Learned estimates of DFT results for materials that may not exist (not simulated directly)

ML-r²SCAN+rVV10 with HSE06 band edges run on PrHg (100) (Pm-3m)/KMnF₃ (110) (Pm-3m) (remark: this method failed a lab check; 4f levels left out) finished: electron barrier height = 1.61 eV
ML-r2SCAN run on CrNb₂Se₄ (C2/m, monoclinic) finished: plasma frequency = 1.45 eV
ML-r²SCAN+rVV10 run on amorphous Hf66Zn23Ag11 oxide (remark: a learned potential made the glass) finished: formation energy per atom = -3.14 eV/atom
ML-r2SCAN run on BaIn₂SnTeO₉ (Cmmm, orthorhombic) finished: CBM effective mass = 0.29 m_e